Estimated by a model fitted to DFT

orthorhombic Ca2Ge(001) with a rhombohedral Ga2O3(01-12) overlayer; estimated r2SCAN+rVV10; work of interfacial separation: 1.8 J m-2